Estimated by a model fitted to DFT

Task: estimate the ML-estimated r2SCAN+rVV10 result for PbS(100) covered by InBi(001) (remark: this method failed a lab check: work of separation).
Answer: ideal work of separation (W_sep) 0.35 J m-2

Task: estimate the ML-estimated r2SCAN+rVV10 result for t-HfO2(101) covered by TaSe3(10-1) (remark: this method failed a lab check: work of separation).
Answer: ideal work of separation (W_sep) 0.31 J m-2

Task: estimate the ML-estimated r2SCAN+rVV10 result for Ag(110) covered by CrO2(101).
Answer: ideal work of separation (W_sep) 1.61 J m-2

Q: What does ML-estimated r2SCAN+rVV10 give for SnO2(100) covered by BaCeO3(010)?
A: The ideal work of separation (W_sep) is 1.17 J m-2.

Task: estimate the ML-estimated r2SCAN+rVV10 result for RbCaF3(110) covered by Mo(100) (remark: this method failed a lab check: work of separation).
Answer: ideal work of separation (W_sep) 0.93 J m-2

Task: estimate the ML-estimated r2SCAN+rVV10 result for Mo(100) covered by Co2Al9(101).
Answer: ideal work of separation (W_sep) 4.38 J m-2

Q: What does ML-estimated r2SCAN+rVV10 give for TbTe(100) covered by Bi3Se4(0001)?
A: The ideal work of separation (W_sep) is 0.77 J m-2.

Task: estimate the ML-estimated r2SCAN+rVV10 result for Ca(111) on top of Nb2C(01−11) (remark: this method has passed no lab check, and failed one on pairs that react).
Answer: separation work 2.07 J m-2

Task: estimate the ML-estimated r2SCAN+rVV10 result for Pm-3m MgAu(100) on Pm-3m TiIr3(100).
Answer: ideal work of separation (W_sep) 3.52 J m-2

Task: estimate the ML-estimated r2SCAN+rVV10 result for ZrS2(0001) covered by NiS(10-11) (remark: this method failed a lab check: work of separation).
Answer: ideal work of separation (W_sep) 0.28 J m-2

Q: What does ML-estimated r2SCAN+rVV10 give for CuSe2(001) covered by ScPt(110)?
A: The ideal work of separation (W_sep) is 2.55 J m-2.

Task: estimate the ML-estimated r2SCAN+rVV10 result for Fd-3m LaRh2(111) on Pm-3m CuAu3(111).
Answer: ideal work of separation (W_sep) 2.82 J m-2

Q: What does ML-estimated r2SCAN+rVV10 give for CaTiO3(001) covered by Al(111) (remark: this method failed a lab check: work of separation)?
A: The ideal work of separation (W_sep) is 1.22 J m-2.

Task: estimate the ML-estimated r2SCAN+rVV10 result for Cu2ZnGeSe4(101) covered by Ru(10-10) (remark: this method failed a lab check: work of separation).
Answer: ideal work of separation (W_sep) 3.03 J m-2

Task: estimate the ML-estimated r2SCAN+rVV10 result for Au(001) on top of LaScO3(010) (remark: this method failed a lab check: a work of adhesion's change between two substrates).
Answer: separation work 1.23 J m-2

Q: What does ML-estimated r2SCAN+rVV10 give for MgSe(100) covered by In(110) (remark: this method failed a lab check: work of separation)?
A: The ideal work of separation (W_sep) is 0.43 J m-2.

Task: estimate the ML-estimated r2SCAN+rVV10 result for Ti3Al(10-10) covered by LiPd(0001).
Answer: ideal work of separation (W_sep) 4.51 J m-2

Task: estimate the ML-estimated r2SCAN+rVV10 result for Os(0001) on top of LiGaO2(100) (remark: this method failed a lab check: a work of adhesion's change between two substrates).
Answer: separation work 2.02 J m-2

Q: What does ML-estimated r2SCAN+rVV10 give for CuS(0001) covered by Pm(0001)?
A: The ideal work of separation (W_sep) is 4.46 J m-2.

Q: What does ML-estimated r2SCAN+rVV10 give for TbPO4(110) covered by Ni3Ge(110) (remark: this method failed a lab check: work of separation)?
A: The ideal work of separation (W_sep) is 1.35 J m-2.

Task: estimate the ML-estimated r2SCAN+rVV10 result for Al(111) on top of V-terminated V3Si(111) (remark: this method has passed no lab check, and failed one on pairs that react).
Answer: separation work 3.42 J m-2

Task: estimate the ML-estimated r2SCAN+rVV10 result for Al(001) on top of B2O3(01−11) (remark: this method failed a lab check: a work of adhesion's change between two substrates).
Answer: separation work 0.21 J m-2

Task: estimate the ML-estimated r2SCAN+rVV10 result for BaMoO3(110) covered by Cu3Sn(001).
Answer: ideal work of separation (W_sep) 0.76 J m-2

Task: estimate the ML-estimated r2SCAN+rVV10 result for P-6m2 MoC(10-10) on Cmc21 Al4CO4(010) (remark: this method failed a lab check: work of separation).
Answer: ideal work of separation (W_sep) 1.37 J m-2